Within ML-hybrid DFT (HSE06), a (011) slab of Cs2Li2CuGaS4 [No. 72] (from the bulk band edges) is found to have an ionization energy of 4.51 eV.
Within ML-r2SCAN+rVV10 with HSE06 band edges, Sr on Ga's site in Sr2Ga4Si2Se7S4 [R-3m] (in the growth that favours it most) (remark: further charges may be stable) is found to have a formation energy with Fermi level in mid gap of 1.72 eV.
Within ML-r2SCAN+rVV10 with HSE06 band edges, I4mm BaSrTi2O6(100) [perovskite (110)] on Fm-3m RbCl(100), fit 4 is found to have a valence offset (film less substrate) of 1.30 eV.
Within ML-DFT (r2SCAN), a (111) slab of Ag2YAlHf2Se8 [No. 17] is found to have a surface energy of 0.50 J/m².
KAl11O16F2 [Amm2] was studied in ML-hybrid DFT (HSE06), where its electronic permittivity equals 2.57.
amorphous Ga29Sb23Te34Se14 was studied in ML-r2SCAN+rVV10 (remark: a learned potential made the glass), where its density equals 5.46 g/cm³.
crystalline Ru3Ni on amorphous HfO2 was studied in ML-DFT (r2SCAN) (remark: a learned potential made the glass; this method failed a lab check), where its effective work function equals 4.57 eV.
A (041) slab of Ni3B [No. 63] was studied in ML-DFT (r2SCAN), where its surface energy equals 2.45 J/m².
melt-quenched amorphous ZrO2-P2O5-Al2O3 (molar ratio 71.8:17.3:10.9) was studied in ML-DFT (r2SCAN) (remark: a learned potential made the glass), where its static dielectric constant equals 13.3.
Within ML-DFT (r2SCAN), La6RuGa2 [No. 189] is found to have a bulk modulus of 43.4 GPa.
Sc2GeSe5 [Imm2] was studied in ML-r2SCAN+rVV10 (remark: without LO-TO splitting), where its highest zone-center phonon equals 317 cm⁻¹.
C11H14BCoF4 [No. 9] was studied in ML-r2SCAN+rVV10, where its formation energy equals -0.47 eV per atom.
Within ML-hybrid DFT (HSE06), Sr8Zn2Ga [No. 12] is found to have a predicted band gap of 0.00 eV.
Within ML-r2SCAN+rVV10, Mo(110) in contact with Sr-terminated SrHfO3(010) (orthorhombic perovskite type) (remark: this method failed a lab check) is found to have a work of separation of 1.10 J/m².
amorphous HfO2 covered by Ti3Co was studied in ML-DFT (r2SCAN) (remark: a learned potential made the glass), where its unrelaxed work of separation equals 3.77 J/m².
Within ML-DFT (r2SCAN), a (001) slab of Ca5P8 [No. 12] (from the bulk band edges) is found to have an ionization energy of 3.68 eV.